Crystal  Space group  Case  Method  Remark  Result
cadmium oxide (100) (Fm-3m) on a molybdenum disulfide (0001) (P63/mmc) substrate, fit 2  -  -  ML-r2SCAN+rVV10  this method failed a lab check  work of separation W_sep 0.5 J m-2
cubic strontium rhodium zirconium oxide (Sr2RhZrO6)  Fm-3m, cubic  (111) surface plane  ML-DFT-r2SCAN  -  surface formation energy 1.7 J m-2
Zn3HgSe4  I-42m  Zn on Se's site  ML-DD-RSH-CAM  further charges may be stable  acceptor ionization energy (0/−1) 2.1 eV
hexagonal calcium platinum boride (CaPt3B2)  P6/mmm, hexagonal  (0001) surface plane  ML-DFT-r2SCAN  -  work function φ 3.3 eV
glassy Ge12Si16S26Ta46  -  -  ML-r2SCAN+rVV10  a learned potential made the glass  mass per unit volume 10.2 g/cc
MgZnO (25% Mg)/InGaN (31.25% In) interface, pseudomorphic on GaN(0001)  -  -  ML-HSE06 with spin–orbit coupling  this method failed a lab check  band offset CBM(In0.3125Ga0.6875N) − CBM(Mg0.25Zn0.75O) -0.8 eV
monoclinic strontium zinc oxide (Sr2ZnO3)  C2/c, monoclinic  vacancy-mediated zinc self-diffusion, ion charge: 2, path: the easiest  ML-HSE06 on a learned potential's paths  -  barrier height for migration 3.0 eV
copper (110) (Fm-3m) on an In4Sn3O12 (100) (P-1) substrate  -  -  ML-r2SCAN+rVV10  this method failed a lab check  work of separation W_sep 1.7 J m-2
TlHg3F7  Pmmm  -  ML-r2SCAN and HSE06  -  ε_s 15
tetragonal intermetallic Rh2AlSn  I4/mmm, tetragonal  -  ML-DFT-PBEsol  -  resistivity ρ at 300 K 9 μΩ-cm
hexagonal Sr10Si3O12(SO4)3F2  P-6, hexagonal  -  ML-DFT-r2SCAN  -  m_e* 0.6 m0
orthorhombic rubidium tin oxide (Rb2Sn3O7)  Pnma, orthorhombic  -  ML-DFT-r2SCAN  -  direction-averaged phonon thermal conductivity of the isotopically pure crystal at 300 K from the Boltzmann transport equation with r2SCAN 5 W/mK